Estimated by a model fitted to DFT

When hexagonal Ru(0001) deposited on rock-salt NaI(110) is calculated with ML-estimated r2SCAN+rVV10 (remark: this method failed a lab check: work of separation), the work of separation is 0.8 J/m².

We ran ML-estimated r2SCAN+rVV10 on cubic Mo$_{3}$Ge(100) deposited on L12 NbRh$_{3}$(100) and found that its work of separation is 4.4 J/m².

We ran ML-estimated r2SCAN+rVV10 on β′-TaRu(101) deposited on orthorhombic RuB$_{2}$(100) and found that its work of separation is 5.1 J/m².

When In(101) on NaF(110) (rock salt structure) is calculated with ML-estimated r2SCAN+rVV10 (remark: this method failed a lab check: a work of adhesion's change between two substrates), the work of separation is 0.4 J/m².